crystal & symmetry & system & functional & remark & result \\
\hline
Ca$_6$Sb$_2$AsP & P2$_1$/c & substitutional O impurity at the Sb site ($\mathrm{O_{Sb}}$) & ML-r2SCAN+rVV10 with HSE06 band edges & further charges may be stable & acceptor ionization energy (-/0) 1.61 eV \\
Pd(111)/MgTiO$_3$(10−14) interface & - & - & ML-r2SCAN+rVV10 with HSE06 band edges & - & n-type Schottky barrier 1.75 eV \\
Rb$_2$CdZn$_2$S$_4$ & C2/m & - & ML-HSE06 hybrid DFT & - & predicted energy band gap 2.91 eV \\
Y$_3$CaN(211) & Pm-3m & - & ML-r2SCAN meta-GGA & - & work function 2.85 eV \\
Zn$_{28}$SiTe$_{21}$IrS$_8$ & I-4 & - & ML-evGW0 & - & predicted energy band gap 1.11 eV \\
AgAlSnS$_4$(001) & Imma & - & ML-r2SCAN+rVV10 & - & VBM depth below vacuum 6.00 eV \\
Zn3BeSi2O8 & C2 & O vacancy & ML-DD-RSH-CAM & further charges may be stable & (0/+) charge transition level above the VBM 4.25 eV \\
In$_{0.6875}$Al$_{0.3125}$As$_{0.3125}$P$_{0.6875}$/In$_{0.125}$Al$_{0.4375}$Ga$_{0.4375}$As heterojunction, pseudomorphic on InP(001) & - & - & ML-HSE06+SOC & this method failed a lab check & VBO (In$_{0.6875}$Al$_{0.3125}$As$_{0.3125}$P$_{0.6875}$ − In$_{0.125}$Al$_{0.4375}$Ga$_{0.4375}$As) -0.30 eV \\
Mg12IrOsPt2Rh2 & C2 & - & ML-r2SCAN meta-GGA & - & bare plasma frequency ω$_{pl}$ 3.61 eV \\
InBiS & I-4m2 & - & ML-GW (G0W0@r2SCAN) & - & predicted energy band gap 0.67 eV \\
LaSbRuO$_6$ & P2$_1$/c & - & ML-HSE06 hybrid DFT & - & predicted energy band gap 2.18 eV \\
LaTaO4 & P21/c & Ge on Ta's site & an ML model of the study of a defect (r2SCAN, against HSE06's band edges) & further charges may be stable & ΔH$_f$ of the defect at E$_F$ = E$_{VBM}$ + E$_g$/2 in its most favorable growth limit 0.75 eV \\
Mg$_2$IrH$_7$ & R-3m & - & ML-r2SCAN meta-GGA & without LO-TO splitting & top zone-centre optical mode 2237 1/cm \\
Ir3Sn & Pm-3m & (111) surface & ML-r2SCAN meta-GGA & - & work function 4.93 eV \\
amorphous HfO$_2$-Al$_2$O$_3$-TiO$_2$ (molar ratio 67.1:19.8:13.2) & - & - & ML-r2SCAN+rVV10 & a learned potential made the glass & mass density (ρ) 7.23 g cm⁻³ \\
CeGaS$_3$(110) & Pna2$_1$ & - & ML-r2SCAN meta-GGA & - & specific surface energy 0.56 J/m^2 \\